Ga4B2P3N3 (space group Cmc21, orthorhombic), N vacancy defect / ML-r2SCAN with HSE06 band edges (remark: further charges may be stable) / transition level ε(0/+) measured from the VBM: 1.31 eV
Ca2N/1L-WSSe (S side down) contact / ML-r2SCAN+rVV10 with HSE06 band edges (remark: this method failed a lab check) / n-type SBH: 0.49 eV
TlZrTiB2 (space group P-3m1, trigonal) / ML-r²SCAN / predicted band gap Eg: 0.00 eV
MnCuO3 (space group P1, triclinic) / ML-r2SCAN+U / modulus of rigidity: 81 GPa